Neural-network predictions for possibly hypothetical materials (not calculations).

Ca5SeS4 (C2/m)
functional: ML-r2SCAN
minimum phonon thermal conductivity: 0.95 W m⁻¹ K⁻¹

In4GeO8 (C2/m)
functional: ML-r2SCAN+U
minimum phonon thermal conductivity: 1.17 W m⁻¹ K⁻¹

CrV2Te4 (C2/m)
functional: ML-r2SCAN
remark: probably metallic, and in good metals electrons carry most of the heat
minimum phonon thermal conductivity: 0.558 W m⁻¹ K⁻¹

ScMgRhIr (F-43m)
functional: ML-r2SCAN
remark: probably metallic, and in good metals electrons carry most of the heat
minimum phonon thermal conductivity: 0.95 W m⁻¹ K⁻¹

Ca8P5Te (I-4)
functional: ML-r2SCAN+rVV10
remark: probably metallic, and in good metals electrons carry most of the heat
minimum phonon thermal conductivity: 0.789 W m⁻¹ K⁻¹

LaLu(AsO4)2 (I-4)
functional: ML-r2SCAN
minimum phonon thermal conductivity: 1.24 W m⁻¹ K⁻¹

Mn2ZrGe (Fm-3m)
functional: ML-r2SCAN
remark: probably metallic, and in good metals electrons carry most of the heat
minimum phonon thermal conductivity: 0.808 W m⁻¹ K⁻¹

LaYRh2Ge4 (Amm2)
functional: ML-r2SCAN
remark: probably metallic, and in good metals electrons carry most of the heat
minimum phonon thermal conductivity: 0.685 W m⁻¹ K⁻¹

CaHf3ScCu2Au2 (P63mc)
functional: ML-r2SCAN
remark: probably metallic, and in good metals electrons carry most of the heat
minimum phonon thermal conductivity: 0.591 W m⁻¹ K⁻¹

CuAlOTe (P4/nmm)
functional: ML-r2SCAN
remark: probably metallic, and in good metals electrons carry most of the heat
minimum phonon thermal conductivity: 0.815 W m⁻¹ K⁻¹

Sr2Sn4Se3S3 (R-3m)
functional: ML-r2SCAN+rVV10
minimum phonon thermal conductivity: 0.544 W m⁻¹ K⁻¹

Co13Pt3 (R3m)
functional: ML-r2SCAN
remark: probably metallic, and in good metals electrons carry most of the heat
minimum phonon thermal conductivity: 1.16 W m⁻¹ K⁻¹